Values estimated by a neural network for known or invented materials (not simulated directly)

compound; space group; case; theory; remark; result
C2H10Li2N2O8S2; No. 15; -; ML-r2SCAN+rVV10; -; estimated VBM–CBM gap 6.56 eV
HfTl gate on a-SiO2; -; -; ML-r²SCAN; a learned potential made the glass; unrelaxed work of separation 0.32 J/m^2
a-Ge0.33Te0.22S0.45; -; -; ML-r2SCAN+rVV10; a learned potential made the glass; formation energy E_f -0.16 eV per atom
SrCrNpO6; P-31c; (11-22) surface, from the bulk band edges; ML-r²SCAN; -; ionization potential 5.63 eV
HfTi2N; No. 65; (001) slab; ML-r²SCAN; -; E_surf 2.45 J/m^2
a-In0.17Sb0.09Se0.74; -; -; ML-r2SCAN+rVV10; a learned potential made the glass; dens. 5.05 g/cc
amorphous Si75Y25 oxynitride with 62% N; -; -; ML-r²SCAN; a learned potential made the glass; dielectric constant κ (static) 10.9
K2Na2CdSbAs; R3m; Cd vacancy; ML-HSE06; further charges may be stable; transition level ε(0/1−) measured from the VBM 0.64 eV
a-Zr0.5La0.28Y0.22O1.75; -; -; ML-r²SCAN; a learned potential made the glass; dielectric constant κ (static) 23.2
MgRuB; No. 129; (001) slab; ML-RPBE; -; E_ads(H) from RPBE -0.31 eV
ErMg2SeS2; No. 164; (0001) slab; ML-RPBE; -; E_ads(Cl) from RPBE -2.30 eV
VZnGa2; No. 119; -; ML-r²SCAN; -; E_f -0.18 eV per atom
cobalt; No. 213; dilute Ag dopant; ML-r²SCAN; -; enthalpy of solution from the pure element 1.50 eV
CaBe2Ge2-type SmNi2As2; -; -; ML-r²SCAN; -; electrical resistivity at 300 K 32.1 uOhm cm
Cs3NaMo2O8; No. 164; (01-11) slab; ML-r2SCAN+rVV10; -; E_surf 0.35 J/m^2
BaGeSi3O9; No. 188; neutral O vacancy, μ_O at the O-rich limit; ML-r²SCAN; -; formation energy E_f 5.56 eV
a-Al0.25Se0.67S0.08; -; -; ML-r²SCAN; a learned potential made the glass; dielectric constant κ (static) 8.8
amorphous Al2Ti2O7 on InGaAs2; -; -; ML-r2SCAN with hybrid band edges; "a learned potential made the glass; this method failed a lab check"; ΔE_c (Al2Ti2O7 minus InGaAs2) 1.91 eV
Nb2PSe2; No. 160; -; ML-r²SCAN; -; Drude plasma energy ħΩ_p 2.71 eV
Ag2ScInO4; No. 164; neutral O vacancy, μ_O at the O-rich limit; ML-r²SCAN; -; formation energy E_f 3.81 eV
O2Be3Al; No. 194; (10-10) slab; ML-RPBE; -; E_ads(H) from RPBE -0.26 eV
TlAgTe; Pnma; Pb on Tl's site; ML-r2SCAN+rVV10 with HSE06 band edges; further charges may be stable; transition level ε(1+/0) measured from the VBM 1.09 eV
NH4Sc8(PH4)I10; No. 1; -; ML-r²SCAN; -; electronic contribution to the dielectric constant from r2SCAN 6.19
HfZr3O4; R-3m; (01-18) surface; ML-r²SCAN; -; electron work function 2.84 eV